Surrogate-model predictions (not first-principles results)

When amorphous Sb0.48Se0.47As0.05 is calculated with ML-r2SCAN+rVV10 (remark: a learned potential made the glass), the density is 5.4 g/cm³.
When oxygen substituting for arsenic in CdInAsS (space group R3m) is calculated with ML-r2SCAN+rVV10 with HSE06 band edges (remark: further charges may be stable), the transition level above valence band (0/-1) is 1.1 eV.
We ran ML-r2SCAN+rVV10 on Al2PTe4 (space group P-3m1) (at 300 K) and found that its isotopically pure lattice thermal conductivity is 3 W/(m K).
When MgBi2PdO6 (space group P2_1) is calculated with ML-HSE, the electronic permittivity is 6.5.
When Pbam Y4C5(110) on Fm-3m Co(100), fit 2 is calculated with ML-r2SCAN+rVV10 (remark: this method failed a lab check), the work of separation is 2.6 J/m².
When the (0 1 0) surface of V5AgPd3Rh3 (space group Cmmm) is calculated with ML-r²SCAN, the work function is 4.3 eV.
When Sc2HgN (space group Cmcm) is calculated with ML-r2SCAN, quasi-harmonic to first order, the mean linear thermal expansion at 300 K by r2SCAN is 11 10⁻⁶/K.
We ran ML-r2SCAN+rVV10 with HSE06 band edges on a B2 VTc(110) contact to zinc-blende BeTe(100), fit 2 (remark: this method failed a lab check) and found that its electron barrier is 1.9 eV.
We ran ML-r²SCAN on a neutral vacancy on the nitrogen sublattice in Zn3TiVN5 (space group P2_1) (N-rich) and found that its formation energy is 2.7 eV.
When Ca4ScNi3BiO14 (space group P2_1) is calculated with ML-r2SCAN+U, the hole mass is 4 m_e.
When the (01-12) surface of Hf3N2 (space group R-3c) is calculated with ML-r2SCAN+rVV10, the surface energy is 2.5 J/m2.
We ran ML-r2SCAN+rVV10 on the Zn3S4 homobilayer (remark: this method failed a lab check) and found that its work of separation is 0.38 J/m².
When Rb5AgP2 (space group Immm) is calculated with ML-r2SCAN+rVV10, the bulk modulus is 17 GPa.
We ran ML-GGA-PBEsol on TaSe4 (space group P4/mcc) and found that its predicted band gap is 0.0 eV.
When Co3Ni12Al (space group P4/mmm) is calculated with ML-r²SCAN, the plasma frequency is 5.2 eV.
We ran ML-r2SCAN with HSE06 band edges on lithium substituting for calcium in monocalcium silicate (space group C2/c) (remark: further charges may be stable) and found that its transition level above valence band (0/-1) is 1.8 eV.
When KSc(PO3)4 (space group P-1) is calculated with ML-r2SCAN+rVV10, the hole mass is 13 m_e.
When paired Al-on-Ti and Ti-on-Al antisites in Y8HfTiAl3Ge3 (space group Pm-3m) (charge: 0) is calculated with ML-r²SCAN, the energy to exchange two nearby atoms is 0.4 eV.
When Fm-3m Rh(110) on Fm-3m NaH(100), fit 2 is calculated with ML-r2SCAN+rVV10 with HSE06 band edges (remark: this method failed a lab check), the electron barrier is 1.2 eV.
When AgAuGa2O4 (space group P-6m2) is calculated with ML-r²SCAN, the hole mass is 0.9 m_e.
We ran ML-r²SCAN on Y2ScIr2 (space group P4/mbm) and found that its predicted band gap is 0.0 eV.
When Al3RhO6 (space group C2/m) is calculated with ML-r²SCAN, the shear modulus is 94 GPa.
We ran ML-HSE on BiLaTe3 (space group R3m) and found that its predicted band gap is 1.4 eV.
When Sr2Sn3Ge2As2O15 (space group R3) is calculated with ML-r²SCAN, the electron effective mass is 0.8 m_e.